amorphous Hf$_{0.53}$La$_{0.38}$Zr$_{0.09}$O$_{x}$N$_{y}$ (N/(N+O) = 0.31) | ML-r2SCAN+rVV10 (remark: a learned potential made the glass) | Young's modulus 113 GPa
hexagonal Ti$_{2}$Nb$_{7}$WS$_{4}$Se$_{12}$ in P-6m2, no. 187 | ML-r2SCAN | estimated band gap 0.00 eV
amorphous Fe76B16Se8 | ML-r2SCAN (remark: a learned potential made the glass) | density 7.23 g/cm³
tetragonal Tl$_{2}$TcBr$_{5}$Cl in I4mm, no. 107 | ML-HSE06 | estimated band gap 2.40 eV
orthorhombic Mg$_{5}$MnAu$_{6}$ in Immm, no. 71 | ML-r2SCAN | bulk modulus 96 GPa
orthorhombic Ra$_{3}$SiNi$_{3}$Rh$_{6}$O$_{17}$ in P2$_{1}$2$_{1}$2$_{1}$, no. 19 | ML-r2SCAN | formation energy -1.66 eV/atom
monoclinic Ti$_{6}$Ga$_{5}$Al in C2/m, no. 12 | ML-r2SCAN | plasma frequency 3.87 eV
amorphous Ge32Si24S44 | ML-r2SCAN with HSE06's shift (remark: a learned potential made the glass; this method failed a lab check) | estimated Tauc gap 1.18 eV
amorphous In$_{22}$S$_{27}$Se$_{44}$Sn$_{7}$ | ML-r2SCAN+rVV10 (remark: a learned potential made the glass) | formation energy -0.37 eV/atom
monoclinic EuSnF$_{7}$ in P2$_{1}$, no. 4, for T = 300 K | ML-r2SCAN | isotopically pure lattice thermal conductivity 1.21 W/(m K)
amorphous Al$_{0.82}$Bi$_{0.12}$Sr$_{0.06}$O$_{x}$N$_{y}$ (N/(N+O) = 0.07) | ML-r2SCAN+rVV10 (remark: a learned potential made the glass) | density 4.13 g/cm³
amorphous C80Y20 oxide | ML-r2SCAN+rVV10 (remark: a learned potential made the glass) | Young's modulus 51.5 GPa